Machine-learning estimates, not calculations

At the surrogate r²SCAN level, vacancy-mediated arsenic diffusion on the phosphorus sublattice in zinc-blende gallium phosphide in F-43m (charge state +3) shows a migration barrier of 2.31 eV.

At the ML-predicted r²SCAN level, interstitial ruthenium diffusion in bulk 2H-molybdenum disulfide in P63/mmc (charge state +1) shows a migration barrier of 1.14 eV.

At the ML-estimated r²SCAN level, H migration by the interstitial mechanism in LaAlO3 in R-3c (rhombohedral, charge -1) shows a migration barrier of 0.94 eV.

At the estimated r²SCAN level, Mn migration by the interstitial mechanism in GaSb in F-43m (zinc-blende, charge +2) shows a migration barrier of 0.6 eV.

At the ML-estimated r²SCAN level, interstitial iron diffusion in diamond-cubic germanium in Fd-3m (charge state +2) shows a migration barrier of 0.41 eV.

At the ML-r²SCAN level, interstitial tin diffusion in ordered zinc-blende In0.5Ga0.5As in P-4m2 (charge state 0) shows a migration barrier of 0.6 eV.

At the ML-estimated r²SCAN level, Re migration by the interstitial mechanism in SiO2 in P3221 (α-quartz, charge +1) shows a migration barrier of 1.43 eV.

According to ML-predicted HSE06, interstitial cobalt diffusion in zinc-blende ZnTe in F-43m (charge state +1) has a migration barrier of 0.5 eV.

At the estimated r²SCAN level, interstitial arsenic diffusion in cuprite cuprous oxide in Pn-3m (charge state -1) shows a migration barrier of 0.59 eV.

At the estimated r²SCAN level, interstitial vanadium diffusion in orthorhombic disilicon dinitride oxide in Cmc21 (charge state +3) shows a migration barrier of 0.87 eV.

At the estimated r²SCAN level, He migration by the interstitial mechanism in AlN in P63mc (wurtzite, charge +2) shows a migration barrier of 1.76 eV.

At the ML-r²SCAN level, vacancy-mediated niobium diffusion on the aluminum sublattice in corundum alumina in R-3c (charge state -1) shows a migration barrier of 2.75 eV.

According to ML-predicted HSE06, vacancy-mediated titanium diffusion on the zinc sublattice in wurtzite zinc oxide in P63mc (charge state -1) has a migration barrier of 1.52 eV.

According to surrogate r²SCAN, vacancy-mediated silver diffusion on the nitrogen sublattice in rock-salt titanium nitride in Fm-3m has a migration barrier of 3.67 eV.

At the estimated r²SCAN level, interstitial aluminum diffusion in tetragonal strontium titanate in I4/mcm (charge state +3) shows a migration barrier of 0.89 eV.

At the ML-r²SCAN level, Hf migration by the interstitial mechanism in C in Fd-3m (diamond-cubic, charge +4) shows a migration barrier of 2.71 eV.

According to ML-predicted r²SCAN, interstitial phosphorus diffusion in zinc-blende ZnSe in F-43m (charge state -1) has a migration barrier of 0.93 eV.

At the ML-estimated HSE06 level, interstitial niobium diffusion in monoclinic zirconia in P21/c (charge state +1) shows a migration barrier of 2.73 eV.

According to surrogate r²SCAN, vacancy-mediated gallium diffusion on the silicon sublattice in diamond-cubic silicon in Fd-3m (charge state -2) has a migration barrier of 1.18 eV.

At the ML-r²SCAN level, interstitial germanium diffusion in zircon-type hafnium silicate in I41/amd (charge state +2) shows a migration barrier of 0.78 eV.

According to ML-HSE06, interstitial vanadium diffusion in hexagonal lanthanum oxide in P-3m1 (charge state +3) has a migration barrier of 1.52 eV.

According to ML-predicted r²SCAN, interstitial sulfur diffusion in bixbyite yttrium oxide in Ia-3 (charge state -2) has a migration barrier of 1.61 eV.

At the estimated r²SCAN level, interstitial silicon diffusion in zinc-blende gallium arsenide in F-43m (charge state -2) shows a migration barrier of 0.85 eV.

According to ML-HSE06, vanadium migration by the vacancy mechanism in SiC in F-43m (3C, on C's site, paired with a vacancy of C, charge 0) has a migration barrier of 5.22 eV.